Surrogate-model predictions

Q: What does ML-estimated HSE06 give for one Ti atom in place of a host Zn atom as a nearest neighbour of interstitial Ni in zinc-blende ZnS (remark: shallow levels aren't counted)?
A: The +2/+1 level below the conduction band minimum is 2.11 eV.

Q: What does estimated HSE06 give for Al occupying one In site next to a single Ag atom replacing In in bixbyite In2O3 (Ia-3) (remark: shallow levels aren't counted)?
A: The E_C − ε(0/-1) is 1.38 eV.

Q: What does ML-estimated HSE06 give for Fe replacing a Mg atom paired with Zn in place of one Mg atom in MgO (Fm-3m) (remark: shallow levels aren't counted)?
A: The transition level below conduction band (-1/-2) is 0.14 eV.

Task: estimate the ML-predicted HSE06 result for one Al atom in place of a host Si atom and substitutional Al on the Si site side by side in beta-Si3N4 (P63/m) (remark: shallow levels aren't counted).
Answer: +1/0 thermodynamic level below the CBM 5.76 eV

Task: estimate the estimated HSE06 result for hydrogen replacing a carbon atom next to an extra, interstitial hydrogen atom in diamond (remark: shallow levels aren't counted).
Answer: E_C − ε(-1/-2) 2.56 eV

Q: What does ML-predicted HSE06 give for the Re_Ga-V_Ga complex in wurtzite GaN (remark: shallow levels aren't counted)?
A: The -1/-2 transition level relative to the CBM (downward) is 0.36 eV.

Q: What does surrogate HSE06 give for a nearest-neighbor pair of Mg at a Zn site and Fe at an In site in crystalline InGaZnO4, with Ga and Zn ordered in rows (remark: shallow levels aren't counted)?
A: The distance of the 0/-1 level below the conduction band is 0.39 eV.

Q: What does ML-HSE06 give for an interstitial Cu atom next to a single Nb atom replacing Zr in monoclinic ZrO2 (remark: shallow levels aren't counted)?
A: The 0/-2 transition level relative to the CBM (downward) is 0.34 eV.

Task: estimate the ML-estimated HSE06 result for a Na_Sn substitution next to a chlorine atom at an interstitial site in rutile SnO2 (remark: shallow levels aren't counted).
Answer: transition level below conduction band (+1/0) 2.32 eV

Task: estimate the ML-HSE06 result for a nearest-neighbor pair of Sn at a C site and a F atom occupying a C site in 4H-SiC (remark: shallow levels aren't counted).
Answer: E_C − ε(+1/0) 0.44 eV

Q: What does surrogate HSE06 give for N on O's site next to interstitial C in quartz (SiO2) (P3221) (remark: shallow levels aren't counted)?
A: The transition level below conduction band (0/-1) is 2.25 eV.

Task: estimate the ML-predicted HSE06 result for the first-neighbour pair formed by the P monovacancy and In at a site normally held by Ga in 3C-GaP (remark: shallow levels aren't counted).
Answer: distance of the -2/-3 level below the conduction band 0.12 eV